Values estimated by a neural network for possibly hypothetical materials (not calculations):

Calculations on Hf1 I2 Se2 (space group No. 12) with ML-HSE06+D3 yield an estimated smallest direct gap of 1.99 eV.
Calculations on Bi2GeO4 (space group P42/mbc) with ML-r²SCAN yield an estimated smallest direct gap of 1.22 eV.